a-Si$_{0.67}$Al$_{0.17}$La$_{0.1}$Mg$_{0.06}$O$_{1.805}$; ML-HSE (remark: a learned potential made the glass); estimated gap with tail states: 5.7 eV
a-Ge$_{0.22}$Si$_{0.2}$Se$_{0.58}$; ML-r²SCAN+D3 (remark: a learned potential made the glass); estimated bandgap without tail states: 1.9 eV
a-Ta$_{0.55}$Si$_{0.38}$La$_{0.07}$O$_{2.24}$; ML-HSE (remark: a learned potential made the glass); estimated gap with tail states: 5.0 eV
amorphous Si83Ta10Ti7 oxide; ML-HSE (remark: a learned potential made the glass); estimated gap with tail states: 5.4 eV
a-Ta$_{0.71}$Si$_{0.24}$Y$_{0.05}$O$_{2.33}$; ML-HSE (remark: a learned potential made the glass); estimated gap with tail states: 4.8 eV
amorphous Sb34Si8Se49Te9; ML-r²SCAN+D3 (remark: a learned potential made the glass); estimated bandgap without tail states: 1.5 eV
amorphous Si55Y30Ta9Ti6 oxide; ML-r²SCAN (remark: a learned potential made the glass); estimated gap with tail states: 3.6 eV
a-Si$_{0.77}$Mg$_{0.14}$Ti$_{0.09}$O$_{1.86}$; ML-r²SCAN (remark: a learned potential made the glass); estimated gap with tail states: 3.2 eV
a-Si$_{0.54}$Sc$_{0.23}$Al$_{0.16}$Ta$_{0.07}$O$_{1.84}$; ML-HSE (remark: a learned potential made the glass); estimated gap with tail states: 5.5 eV
a-Y$_{0.41}$Al$_{0.35}$Sr$_{0.24}$O$_{1.38}$; ML-HSE (remark: a learned potential made the glass); estimated gap with tail states: 4.8 eV
a-Ge$_{0.18}$As$_{0.09}$Sb$_{0.25}$Se$_{0.48}$; ML-r²SCAN+D3 (remark: a learned potential made the glass); estimated bandgap without tail states: 1.4 eV
a-SiTaScO$_{x}$N$_{y}$ (Si:Ta:Sc = 54:43:3, O:N = 90:10); ML-HSE (remark: a learned potential made the glass); estimated gap with tail states: 4.1 eV